Machine-learning estimates, not calculations

| formula | theory | remark | work of separation [J/m2] |
|---|---|---|---|
| Al (001)/Mo-terminated Mo3Si (110) interface | ML-predicted r2SCAN+rVV10 | this method has passed no lab check, and failed one on pairs that react | 4.43 |
| Pm-3m YAg(111) on Fd-3m C(111) | ML-predicted r2SCAN+rVV10 | this method failed a lab check: work of separation | 3.61 |
| NiSb (10-11) covered by LiPd (10-11) | ML-predicted r2SCAN+rVV10 | - | 2.19 |
| Be (0001)/diamond-type C (111) interface | ML-predicted r2SCAN+rVV10 | this method failed its lab check | 0.95 |
| Cr (111) covered by hexagonal NbN (10-11) | ML-predicted r2SCAN+rVV10 | - | 3.88 |
| Fd-3m LaMg2(110) on C2/m BaBiO3(111) | ML-predicted r2SCAN+rVV10 | this method failed a lab check: work of separation | 3.82 |
| TiAl (101)/KBr (001) interface | ML-predicted r2SCAN+rVV10 | this method failed a lab check: a work of adhesion's change between two substrates | 0.49 |
| C2/m Pt3Si(10-1) on Fm-3m RbCl(100) | ML-predicted r2SCAN+rVV10 | this method failed a lab check: work of separation | 0.65 |
| AlGaN2 (010) [wurtzite (10-10)] covered by TaRu (101) | ML-predicted r2SCAN+rVV10 | this method failed a lab check: work of separation | 3.16 |
| F-43m YNiSb(100) on F-43m AlSb(110) | ML-predicted r2SCAN+rVV10 | - | 1.28 |
| SrH2 (100) covered by CaMoO4 (001) | ML-predicted r2SCAN+rVV10 | - | 0.99 |
| Ge2As2Te5 (0001) covered by TaO2 (110) | ML-predicted r2SCAN+rVV10 | this method failed a lab check: work of separation | 0.71 |
| Ge (110) covered by TaC (100) | ML-predicted r2SCAN+rVV10 | this method failed a lab check: work of separation | 1.37 |
| Mg(0001) on LaScO3(010) (orthorhombic perovskite structure) | ML-predicted r2SCAN+rVV10 | this method failed a lab check: a work of adhesion's change between two substrates | 1.45 |
| Mo3B2 (201) covered by Mo3Ga (110) | ML-predicted r2SCAN+rVV10 | - | 4.81 |
| MgF2 (110) covered by ZrSe3 (001) | ML-predicted r2SCAN+rVV10 | - | 0.22 |
| cubic CdSe (110) covered by MnIr (112) | ML-predicted r2SCAN+rVV10 | this method failed a lab check: work of separation | 1.69 |
| CsF (100) covered by TaP (001) | ML-predicted r2SCAN+rVV10 | this method failed a lab check: work of separation | 0.96 |
| Pm-3m RuAl(110) on Pnma Cr3C2(100) | ML-predicted r2SCAN+rVV10 | - | 4.59 |
| RuO2 (110) covered by δ-NbN (100) | ML-predicted r2SCAN+rVV10 | - | 3.38 |
| Tl (0001) covered by Pd2B (010) | ML-predicted r2SCAN+rVV10 | - | 1.85 |
| Li2Se (110) covered by K2PtS2 (011) | ML-predicted r2SCAN+rVV10 | - | 0.33 |
| HfSe2 (0001) covered by BaCu4S3 (010) | ML-predicted r2SCAN+rVV10 | - | 0.52 |
| YAg (110) covered by Mo3Si (110) | ML-predicted r2SCAN+rVV10 | - | 3.19 |